Estimates, from a fitted model

# ML-estimated E_g [eV]; ML-estimated volume per atom [Å³]; ML-estimated room-temperature thermal conductivity [W/(cm K)]
AlNaS4Sn is 2.88 25.1 0.0152
MgLiH3 is 4.89 9.34 0.065
In2Hf2O7 is 4.40 12.21 0.0209
BiCs2LiBr6 is 2.75 35.5 0.00271
Zn0.08Cd0.92Te is 1.56 32.9 0.0284
B3NaO10P2 is 7.88 10.89 0.0292
Br0.2I0.8F5 is 3.82 15.81 0.0074
Rb2SnH4.92I1.08 is 3.51 22.8 0.0101
Sr3Ni0.6Zn1.4Br2O4 is 3.19 18.16 0.0163
Ag3As0.94Bi0.06S3 is 2.00 21.2 0.00302
Sn0.04Pb0.96Se is 0.16 28.7 0.0150
Tl2ZrBr2Cl4 is 3.55 29.3 0.00473
Cd2Tl10Sb4S13 is 1.86 26.7 0.00437
Na2CdGe3S8 is 2.91 23.7 0.0114
Li2Ca3Si4O12 is 7.48 12.04 0.0272
Mg0.34Cr2.66F4 is 2.35 12.47 0.0234
TlGeI3 is 1.83 39.0 0.00321
In2AlLiTe4 (I-42m, No. 121) is 0.99 29.2 0.0082
La2S2.95Se0.05 is 2.77 25.1 0.0157
Rb2AgSnS4 is 2.31 29.0 0.0062
TiSiIr0.1Ru1.9 is 0.26 13.28 0.106
TbDyS3 is 2.24 22.1 0.0142
SrLi3MnC0.06N2.94 is 1.16 11.83 0.0362
Ce0.9Pr0.1O1.9 is 3.17 13.58 0.078